Rough figures, taken from calculations and perturbed at random

| formula | system | functional | remark | thermodynamic +4/+2 level above the valence band [eV] |
|---|---|---|---|---|
| monoclinic HfO2 | S substituting for O as a nearest neighbour of the W-on-Hf substitution | approximate HSE06 | a level of S_O–W_Hf may be missing | 2.01 |